Estimated by a model fitted to DFT

According to ML-predicted HSE06 hybrid DFT, Hf on In's site next to N on As's site in CuAu-I ordered InGaAs2 (space group P-4m2) (an ordered alloy) has a binding energy of the complex (energy cost of separating the pair) for Hf_In⁺ + N_As⁰ + 2 e⁻ ⇌ (Hf_In–N_As)⁻ of 0.09 eV.
At the estimated HSE06 hybrid DFT level, the vacancy-Ge pair (V_Zn–Ge_Zn) in zinc oxide shows a binding energy of the complex (energy cost of separating the pair) for neutral defects of 5.2 eV.
According to ML-HSE06 hybrid DFT, Mg on Zr's site next to S on O's site in monoclinic ZrO2 (space group P21/c) has a binding energy of the complex (energy cost of separating the pair) for Mg_Zr²⁻ + S_O⁰ ⇌ (Mg_Zr–S_O)²⁻ of 0.76 eV.
According to ML-HSE06 hybrid DFT, the H-Sn pair (Hᵢ–Sn_Hf) in monoclinic hafnium oxide (space group P2₁/c, No. 14) has a binding energy of the complex (energy cost of separating the pair) for Sn_Hf⁰ + Hᵢ⁺ ⇌ (Sn_Hf–Hᵢ)⁺ of 0.1 eV.
According to ML-estimated HSE06 hybrid DFT, the Ti-Cl pair (Ti_Al–Cl_N) in aluminum nitride has a binding energy of the complex (energy cost of separating the pair) for Cl_N⁺ + Ti_Al⁰ ⇌ (Cl_N–Ti_Al)⁺ of 1.76 eV.
At the ML-estimated HSE06 hybrid DFT level, the H-Sr pair (Hᵢ–Sr_Ga) in gallium nitride shows a binding energy of the complex (energy cost of separating the pair) for Sr_Ga⁻ + Hᵢ⁺ ⇌ (Sr_Ga–Hᵢ)⁰ of 1.46 eV.
According to estimated HSE06 hybrid DFT, the Be-B pair (Be_Si–B_Si) in hafnium silicate (space group I4₁/amd, No. 141) has a binding energy of the complex (energy cost of separating the pair) for B_Si⁰ + Be_Si⁰ ⇌ (B_Si–Be_Si)⁰ of 1.19 eV.
At the surrogate HSE06 hybrid DFT level, the O-Cu pair (Oᵢ–Cu_Si) in alpha-quartz silica shows a binding energy of the complex (energy cost of separating the pair) for Cu_Si⁰ + Oᵢ⁰ ⇌ (Cu_Si–Oᵢ)⁰ of 2.34 eV.
At the estimated HSE06 hybrid DFT level, the P-Mg pair (P_C–Mg_C) in 4H-silicon carbide (space group P6₃mc, No. 186) shows a binding energy of the complex (energy cost of separating the pair) for Mg_C⁰ + P_C⁺ ⇌ (Mg_C–P_C)⁺ of 0.35 eV.
According to surrogate HSE06 hybrid DFT, the Mn-Cl pair (Mnᵢ–Cl_O) in theta-alumina has a binding energy of the complex (energy cost of separating the pair) for neutral defects of 1.23 eV.
According to surrogate HSE06 hybrid DFT, the N-Ge pair (Nᵢ–Ge_Ti) in anatase titanium dioxide has a binding energy of the complex (energy cost of separating the pair) for Ge_Ti⁰ + Nᵢ⁻ ⇌ (Ge_Ti–Nᵢ)⁻ of 0.12 eV.
According to estimated HSE06 hybrid DFT, the La-B pair (La_In–B_In) in cubic indium oxide has a binding energy of the complex (energy cost of separating the pair) for B_In⁺ + La_In⁰ ⇌ (B_In–La_In)⁺ of 0.64 eV.
According to surrogate HSE06 hybrid DFT, interstitial Ni next to interstitial vanadium (V, which isn't a vacancy) in Si2N2O (space group Cmc21) has a binding energy of the complex (energy cost of separating the pair) for Fermi level at the valence band maximum of -1.91 eV.
At the ML-estimated HSE06 hybrid DFT level, the Zr-Ga pair (Zr_La–Ga_La) in A-type lanthanum oxide shows a binding energy of the complex (energy cost of separating the pair) for Fermi level in the middle of the gap of 0.35 eV.
At the ML-predicted HSE06 hybrid DFT level, the Si-S pair (Si_B–S_As) in cubic boron arsenide (space group F4̄3m, No. 216) shows a binding energy of the complex (energy cost of separating the pair) for Fermi level in the middle of the gap of -0.53 eV.
At the surrogate HSE06 hybrid DFT level, Ga on Zn's site next to Ge on Ga's site in InGaZnO4 (space group P2/m) (an ordered alloy) shows a binding energy of the complex (energy cost of separating the pair) for neutral defects of -0.35 eV.
At the ML-estimated HSE06 hybrid DFT level, the Na-La pair (Na_Hf–La_Zr) in HZO (space group Pc, No. 7) (an ordered alloy) shows a binding energy of the complex (energy cost of separating the pair) for La_Zr⁻ + Na_Hf⁰ ⇌ (La_Zr–Na_Hf)⁻ of 0.61 eV.
At the surrogate HSE06 hybrid DFT level, the vacancy-C pair (V_Y–C_Y) in bixbyite yttrium oxide shows a binding energy of the complex (energy cost of separating the pair) for C_Y⁺ + V_Y³⁻ ⇌ (C_Y–V_Y)²⁻ of 1.63 eV.
At the surrogate HSE06 hybrid DFT level, the Y-Si pair (Y_B–Si_B) in h-boron nitride (space group P6₃/mmc, No. 194) shows a binding energy of the complex (energy cost of separating the pair) for Si_B⁺ + Y_B⁰ ⇌ (Si_B–Y_B)⁺ of 0.5 eV.
According to ML-estimated HSE06 hybrid DFT, the vacancy-W pair (V_Al–W_Al) in aluminum arsenide has a binding energy of the complex (energy cost of separating the pair) for W_Al⁺ + V_Al²⁻ ⇌ (W_Al–V_Al)⁻ of 1.5 eV.
At the ML-predicted HSE06 hybrid DFT level, the Mn-As pair (Mnᵢ–As_Ge) in rutile germanium dioxide shows a binding energy of the complex (energy cost of separating the pair) for As_Ge⁺ + Mnᵢ⁰ + e⁻ ⇌ (As_Ge–Mnᵢ)⁰ of 1.08 eV.
According to ML-HSE06 hybrid DFT, the Be-P pair (Beᵢ–P_C) in diamond (carbon) has a binding energy of the complex (energy cost of separating the pair) for P_C⁰ + Beᵢ⁰ + e⁻ ⇌ (P_C–Beᵢ)⁻ of 1.04 eV.
According to ML-HSE06 hybrid DFT, the Se-Sc pair (Se_As–Sc_Ga) in gallium arsenide has a binding energy of the complex (energy cost of separating the pair) for neutral defects of 0.18 eV.
At the surrogate HSE06 hybrid DFT level, the N-Y pair (Nᵢ–Y_In) in indium phosphide shows a binding energy of the complex (energy cost of separating the pair) for neutral defects of 0.36 eV.
According to ML-HSE06 hybrid DFT, the Lu-I pair (Lu_Mg–I_O) in magnesium oxide has a binding energy of the complex (energy cost of separating the pair) for I_O⁺ + Lu_Mg⁺ ⇌ (I_O–Lu_Mg)²⁺ of -0.41 eV.
At the ML-estimated HSE06 hybrid DFT level, the Re-Ga pair (Re_Ga–Ga_Sb) in gallium antimonide shows a binding energy of the complex (energy cost of separating the pair) for Ga_Sb⁻ + Re_Ga⁺ ⇌ (Ga_Sb–Re_Ga)⁰ of 1.29 eV.